Surrogate-model predictions for possibly hypothetical materials (not simulated directly):

Q: What does ML-r²SCAN with HSE06's shift give for a-(GeO2)0.48(SiO2)0.46(ZnO)0.06 (remark: a learned potential made the glass; this method failed a lab check)?
A: The estimated Tauc gap is 5.2 eV.

Q: What does ML-r²SCAN+rVV10 give for Ti3Ru3SbN2 (space group No. 190)?
A: The formation energy is -0.9 eV/atom.

Task: estimate the ML-r²SCAN+U+rVV10 result for Y2Mn2O5 (space group Pbam).
Answer: hole mass 4 m_e

Task: estimate the ML-r2SCAN result for Mg2Ni2Pt2O5 (space group No. 129).
Answer: plasma frequency 3.9 eV